A fitted model's guesses for real and hypothetical materials (not first-principles results)

With ML-r²SCAN+U, we obtain for orthorhombic Ni2W2O9 (No. 36) a Debye temperature of 340 K.
Calculations on cubic Si (111) with a monoclinic LaTaO4 (100) overlayer, coincidence cell 3 with ML-r²SCAN+rVV10 yield an interface dipole of -2.14 eV.
With ML-r²SCAN+rVV10, we obtain for a neutral Te vacancy defect (Vac(Te)) in tetragonal HgIn2Te4 (No. 82) a change of the net moment by a vacancy of 0.000 μB.
Calculations on monoclinic Sc5Al4 (No. 12) with ML-r²SCAN yield a universal anisotropy index of 1.55.
With ML-r²SCAN, we obtain for triclinic Yb3Y5O12 (No. 1) a bulk over shear modulus of 2.24.
Calculations on WSeCl9 (P-1) with ML-r²SCAN+U+rVV10 shifted to the HSE06 gap yield an onset of direct absorption at 1 per μm of 2.04 eV.
Calculations on InAs/Al0.25Ga0.75P on In0.1875Ga0.8125P(001) with ML-HSE06+SOC yield a predicted first layer's gap of 0.325 eV.
Calculations on tetragonal CuBSe2 (110) with a tetragonal HfO2 (100) overlayer with ML-r²SCAN+rVV10 yield an interface dipole of -1.50 eV.
Calculations on orthorhombic ZrIrSi (No. 62) with ML-r²SCAN yield an interband ε2 (2 eV) of 21.4.
With ML-HSE06, we obtain for rhombohedral Hg2GaSbO6 (No. 146) a predicted band gap with spin-orbit coupling of 1.51 eV.
Calculations on hexagonal ScHf2Ti3 (No. 189) with ML-r²SCAN yield an elastic constant (C33) of 165 GPa.
With ML-r²SCAN, we obtain for orthorhombic La4RuIn (No. 65) an interband ε2 (0.75 eV) of 47.4.